Surrogate-model predictions

compound  functional  remark  result
tetragonal Cr<sub>5</sub>B<sub>3</sub> (001)/tetragonal Zr<sub>3</sub>Ge (100)  ML-predicted r²SCAN+rVV10  -  interface separation energy 4.41 J m⁻²
cubic ZrMo<sub>2</sub> (110)/hexagonal Mg (0001)  ML-predicted r²SCAN+rVV10  -  interface separation energy 2.67 J m⁻²
cubic ErSb (100)/tetragonal YSi<sub>2</sub> (001)  ML-predicted r²SCAN+rVV10  -  interface separation energy 1.16 J m⁻²
hexagonal YCu<sub>5</sub> (10-10)/hexagonal TaB<sub>2</sub> (10-11)  ML-predicted r²SCAN+rVV10  -  interface separation energy 2.81 J m⁻²
Ce (111)/baddeleyite-type HfO<sub>2</sub> (001)  ML-predicted r²SCAN+rVV10  this method failed a lab check: a work of adhesion's change between two substrates  work of interfacial separation per unit area 2.11 J m⁻²
matlockite-type PbBrF (001)/cubic CdTe (100)  ML-predicted r²SCAN+rVV10  -  interface separation energy 0.2 J m⁻²
cubic ScAl<sub>3</sub> (111)/hexagonal NdGa<sub>2</sub> (0001)  ML-predicted r²SCAN+rVV10  -  interface separation energy 2.34 J m⁻²
trigonal HfTe<sub>2</sub> (0001)/orthorhombic CoB (001)  ML-predicted r²SCAN+rVV10  -  interface separation energy 0.96 J m⁻²
β′-NbRu (111)/PbFCl-type CaHBr (001)  ML-predicted r²SCAN+rVV10  this method failed a lab check: work of separation  interface separation energy 0.54 J m⁻²
A15 Nb<sub>3</sub>Te (100)/perovskite GdScO<sub>3</sub> (100)  ML-predicted r²SCAN+rVV10  this method failed a lab check: work of separation  interface separation energy 1.89 J m⁻²
trigonal Ta<sub>2</sub>C (10-10)/rhombohedral MnTiO<sub>3</sub> (10-14)  ML-predicted r²SCAN+rVV10  this method failed a lab check: work of separation  interface separation energy 2.62 J m⁻²
monoclinic CoGe (110)/orthorhombic CsS (011)  ML-predicted r²SCAN+rVV10  this method failed a lab check: work of separation  interface separation energy 0.52 J m⁻²
cubic Ba<sub>2</sub>MgWO<sub>6</sub> (100)/tetragonal Ba<sub>2</sub>ZrO<sub>4</sub> (001)  ML-predicted r²SCAN+rVV10  -  interface separation energy 2.75 J m⁻²
hexagonal Ta<sub>2</sub>GaC (0001)/tetragonal InBi (102)  ML-predicted r²SCAN+rVV10  -  interface separation energy 2.33 J m⁻²
γ′-Cu<sub>3</sub>Al (100)/hexagonal SrAgP (0001)  ML-predicted r²SCAN+rVV10  this method failed a lab check: work of separation  interface separation energy 1.58 J m⁻²
tetragonal TiAl (110)/orthorhombic PtO<sub>2</sub> (100)  ML-predicted r²SCAN+rVV10  this method failed a lab check: work of separation  interface separation energy 5.41 J m⁻²
monoclinic SrAl<sub>4</sub>O<sub>7</sub> (110)/orthorhombic MoO<sub>3</sub> (100)  ML-predicted r²SCAN+rVV10  -  interface separation energy 0.72 J m⁻²
hexagonal AlN (11-20)/orthorhombic Sr<sub>2</sub>Ge (001)  ML-predicted r²SCAN+rVV10  -  interface separation energy 1.01 J m⁻²
β-Mo<sub>2</sub>N (001)/hexagonal Zn (0001)  ML-predicted r²SCAN+rVV10  -  interface separation energy 2.28 J m⁻²
Cmcm YGe(111) on P63/mmc Pt2B(0001)  ML-predicted r²SCAN+rVV10  -  interface separation energy 3.13 J m⁻²
orthorhombic FeSe<sub>2</sub> (001)/rhombohedral La<sub>4</sub>Ti<sub>3</sub>O<sub>12</sub> (01-12)  ML-predicted r²SCAN+rVV10  -  interface separation energy 0.71 J m⁻²
P63/mmc Ti(0001) on Fd-3m Ge(111)  ML-predicted r²SCAN+rVV10  this method failed a lab check: work of separation  interface separation energy 3.22 J m⁻²
rock-salt HoS (100)/tetragonal Y<sub>2</sub>BiO<sub>2</sub> (101)  ML-predicted r²SCAN+rVV10  -  interface separation energy 1.12 J m⁻²
Pm-3m YZn(100) on P42/nmc ZrO2(001)  ML-predicted r²SCAN+rVV10  this method failed a lab check: work of separation  interface separation energy 2.79 J m⁻²
Pt (001)/CaTiO<sub>3</sub> (100)  ML-predicted r²SCAN+rVV10  this method failed a lab check: a work of adhesion's change between two substrates  work of interfacial separation per unit area 1.11 J m⁻²
cubic NiAl (110)/tetragonal Zr<sub>3</sub>Te (101)  ML-predicted r²SCAN+rVV10  -  interface separation energy 2.29 J m⁻²
Pm-3n Cr3Si(100) on P4/nmm ThOTe(001)  ML-predicted r²SCAN+rVV10  this method failed a lab check: work of separation  interface separation energy 1.07 J m⁻²
rhombohedral PdCoO<sub>2</sub> (01-15)/cubic Nb<sub>3</sub>Ge (100)  ML-predicted r²SCAN+rVV10  -  interface separation energy 4.54 J m⁻²
P63/mmc AuSn(0001) on I4/mmm HfH2(101)  ML-predicted r²SCAN+rVV10  -  interface separation energy 2.09 J m⁻²
tetragonal PrOCl (001)/tetragonal Cu<sub>2</sub>CdGeSe<sub>4</sub> (001)  ML-predicted r²SCAN+rVV10  -  interface separation energy 0.41 J m⁻²
Fm-3m Ag(100) on Fm-3m SnTe(100)  ML-predicted r²SCAN+rVV10  this method failed a lab check: work of separation  interface separation energy 1.13 J m⁻²
P42/nmc Nb4O5(201) on P-3m1 SnSe2(0001)  ML-predicted r²SCAN+rVV10  this method failed a lab check: work of separation  interface separation energy 1.58 J m⁻²